Ag(111) on BaO-ended BaZrO3(001) (cubic perovskite structure) by ML-r²SCAN+rVV10 (remark: this method failed a lab check) -> W_sep 0.6 J m⁻²
Na4P3(111) (Cmcm) by ML-r2SCAN -> electron work function 2.4 eV
melt-quenched amorphous Co41Al18Sc3B38 (at.%) by ML-r2SCAN (remark: a learned potential made the glass; the modulus is about 15% above a fully relaxed glass's) -> elastic modulus 203 GPa
glassy Nb17Si74B9 (at.%) by ML-r2SCAN (remark: a learned potential made the glass; the modulus is about 15% above a fully relaxed glass's) -> elastic modulus 121 GPa
Ni6C2O(001) (Pnnm) by ML-r2SCAN -> electron work function 5.1 eV
glassy (Y2O3)0.509(Lu2O3)0.216(ZrO2)0.155(HfO2)0.121 by ML-r²SCAN+rVV10 (remark: a learned potential made the glass) -> mass density 6.5 g cm⁻³
Ga2RhFe(100) (Fm-3m) by ML-RPBE -> RPBE adsorption energy of S -1.3 eV
glassy (HfO2)0.434(SiO2)0.423(Ta2O5)0.143 by ML-r²SCAN with HSE06's shift (remark: a learned potential made the glass; this method failed a lab check) -> estimated Tauc band gap 5.2 eV
CsSmO2(0001) (P6_3/mmc) by ML-r2SCAN (remark: 4f levels left out) -> ionization potential 1.8 eV
La10BiTe8As (I4/m) by ML-HSE06 -> estimated band gap 0.0 eV
Ba16H16I7Br8Cl (P4mm) by ML-HSE06 -> estimated band gap 4.0 eV
Sc6Si(001) (C2/m) by ML-RPBE -> RPBE adsorption energy of C 0.2 eV